# Predictions of a model fitted to DFT for real and hypothetical materials

interface of Zn₀.₃₁₂₅Mg₀.₆₈₇₅Se₀.₃₁₂₅Te₀.₆₈₇₅ with ZnMgTe (31.25% Zn), (110) orientation, at the in-plane lattice constant of MgSe₀.₁₈₇₅Te₀.₈₁₂₅ by ML-HSE06+SOC (remark: this method failed a lab check) → conduction band offset (second layer relative to the first layer) 0.5 eV
In3Ga2 [C2/c], (11-2) surface by ML-r2SCAN meta-GGA → work function 4.0 eV
C₁₆H₁₂ClNOS [P1̄, triclinic] by ML-r2SCAN+rVV10 → electron band mass 7 mₑ
Mo3Si2 [P4/mbm] by ML-r2SCAN meta-GGA → plasma frequency 4.1 eV
Hf7ZrO16 [P-1], Al on Zr's site by ML-HSE06 hybrid DFT (remark: further charges may be stable) → trap level Et − Ev (0/-) 0.9 eV
Ca₂Ta₆C₇ [R3m, rhombohedral] by ML-r2SCAN meta-GGA → heat of formation -0.5 eV per atom
Er₂ZrNi₂ [R3̄, rhombohedral] by ML-r2SCAN meta-GGA (remark: 4f levels left out) → predicted energy band gap 0.0 eV
TaPd2 on c-BN(001) by ML-r2SCAN meta-GGA → interface energy per unit area 4.1 J/m2
YFeF₅ [C2/c, monoclinic], (211̄)-oriented surface, from the bulk band edges by ML-r2SCAN+U → E_vac − E_VBM 5.7 eV
single-layer WSi₂N₄/Rh (111) interface by ML-r2SCAN+rVV10 with HSE06 band edges (remark: this method failed a lab check) → n-type Schottky barrier 1.4 eV
Ni(001) on In2O3(110) (bixbyite structure) by ML-r2SCAN+rVV10 with HSE06 band edges → n-type Schottky barrier -0.2 eV
AgTi(SO4)2 [C2/m] by ML-HSE06 hybrid DFT → high-frequency dielectric constant 2.9